ML estimates for known or invented materials (not first-principles results):

- KPb<sub>5</sub>ScO<sub>12</sub> in C2/m: ML-r²SCAN+rVV10 shear modulus 27.3 GPa
- TaV12N7 in P4mm: ML-r2SCAN phonon-limited resistivity at 300 K 32.2 μΩ cm
- single-layer arsenene/NiSi<sub>2</sub> (111): ML-r²SCAN+rVV10 with HSE06 band edges (remark: this method failed a lab check) electron barrier 0.75 eV
- CdSiSb<sub>2</sub>Pd<sub>5</sub>O<sub>15</sub> in C2/m: ML-r2SCAN bulk modulus 168 GPa
- cubic PbS (110) on top of cubic BaSnO<sub>3</sub> (100), coincidence cell 2: ML-r²SCAN+rVV10 with HSE06 band edges valence offset (film less substrate) 2.45 eV
- Li<sub>2</sub>Ca<sub>3</sub>Ta<sub>6</sub>Ag<sub>2</sub>Te<sub>9</sub> in Cccm: ML-r2SCAN estimated band gap 0.00 eV
- Pm-3m ThTe(110) on Pnma GeS(001), fit 3: ML-r²SCAN+rVV10 with HSE06 band edges (remark: this method failed a lab check) electron barrier 0.89 eV
- Sr<sub>2</sub>YAlO<sub>6</sub> in R-3m: ML-HSE06 estimated band gap 4.23 eV
- interface of Al<sub>0.5625</sub>Ga<sub>0.4375</sub>As with AlAs (substrate: GaAs(110)): ML-HSE06+SOC (remark: this method failed a lab check) hole barrier from the first layer into the second 0.26 eV
- Tl in the Ni matrix (T = 900 K): ML-r2SCAN free energy of segregation to grain boundaries -0.96 eV
- interface of In<sub>0.625</sub>Al<sub>0.25</sub>Ga<sub>0.125</sub>As with Al<sub>0.125</sub>Ga<sub>0.875</sub>Sb (substrate: GaAs(001)): ML-HSE06+SOC (remark: this method failed a lab check) electron barrier from the first layer into the second 0.37 eV
- YIrAl<sub>3</sub> in I4mm: ML-r2SCAN plasma frequency 5.10 eV